These calculated values have been blurred a little, so none is exact

* o-hafnium(IV) oxide (space group Pca21, #29), Al_{Hf}–N_{O}: approximate HSE06 pairing energy for (Al_{Hf}-N_{O})^- formed from Al_{Hf}^- + N_{O}^0 (energy cost of separating the pair) 0.48 eV